Approximate values from a learned model for real and hypothetical materials (not first-principles results)

Within ML-HSE06 + SOC, the junction between In0.25Al0.1875Ga0.5625N and InxAl1−xN (x = 0.1875), pseudomorphic on AlN(0001) (remark: this method failed a lab check) is found to have a barrier height for holes going from In0.25Al0.1875Ga0.5625N to In0.1875Al0.8125N of 0.48 eV.
the junction between In0.8125Al0.1875As0.3125P0.6875 and Al0.875Ga0.125As0.4375Sb0.5625, pseudomorphic on In0.75Al0.25As(001) was studied in ML-HSE06 + SOC (remark: this method failed a lab check), where its barrier height for holes going from In0.8125Al0.1875As0.3125P0.6875 to Al0.875Ga0.125As0.4375Sb0.5625 equals -0.35 eV.
Within ML-HSE06 + SOC, Si0.3125Ge0.6875/Si0.34375Ge0.65625 on GaAs(110) (remark: this method failed a lab check) is found to have a barrier height for holes going from Si0.3125Ge0.6875 to Si0.34375Ge0.65625 of 0.02 eV.
Within ML-HSE06 + SOC, the junction between HgxMg1−xSe (x = 0.0625) and GaAs0.1875P0.1875Sb0.625, pseudomorphic on In0.375Ga0.625As(001) (remark: this method failed a lab check) is found to have a barrier height for holes going from Hg0.0625Mg0.9375Se to GaAs0.1875P0.1875Sb0.625 of -2.06 eV.